Machine-learning estimates, not calculations

crystal; functional; remark; ideal work of separation [J/m²]
monoclinic Bi2In4S9(001)/cubic SrF2(110); ML-estimated r2SCAN+rVV10; -; 0.75
R-3m Bi(0001) on Fm-3m Co2MnGe(110); ML-estimated r2SCAN+rVV10; -; 1.26
TaC(001) with an Au(111) overlayer; ML-estimated r2SCAN+rVV10; this method has passed no lab check, and failed one on pairs that react; 1.83
orthorhombic Nb2C(100)/cubic HfB12(110); ML-estimated r2SCAN+rVV10; -; 4.73
orthorhombic GeSe(001)/cubic InAs(110); ML-estimated r2SCAN+rVV10; -; 0.4
tetragonal Mo2B(001)/monoclinic Sr2Ru3O10(10-1); ML-estimated r2SCAN+rVV10; -; 5.38
cubic YB12(100)/orthorhombic Ni2Ge(100); ML-estimated r2SCAN+rVV10; -; 3.33
WO3(−101) with a Cu(001) overlayer; ML-estimated r2SCAN+rVV10; this method failed a lab check: a work of adhesion's change between two substrates; 0.92
orthorhombic Pt2Ge3(201)/tetragonal Nb5Se4(100); ML-estimated r2SCAN+rVV10; -; 1.46
cubic K(100)/cubic Ti3AlN(110); ML-estimated r2SCAN+rVV10; -; 0.75
rhombohedral B13C2(01-12)/tetragonal MgSiAs2(100); ML-estimated r2SCAN+rVV10; this method failed a lab check: work of separation; 2.89
P63/mmc Zr2InN(10-10) on Immm RbO(011); ML-estimated r2SCAN+rVV10; this method failed a lab check: work of separation; 0.36
orthorhombic Mo2C(101)/cubic Ir(110); ML-estimated r2SCAN+rVV10; -; 4.9
cubic LiGa(110)/tetragonal CuAlTe2(001); ML-estimated r2SCAN+rVV10; this method failed a lab check: work of separation; 0.93
cubic NbN(100)/tetragonal FeNi(001); ML-estimated r2SCAN+rVV10; -; 2.93
tetragonal Ir3Si(101)/orthorhombic BaPd(010); ML-estimated r2SCAN+rVV10; -; 2.04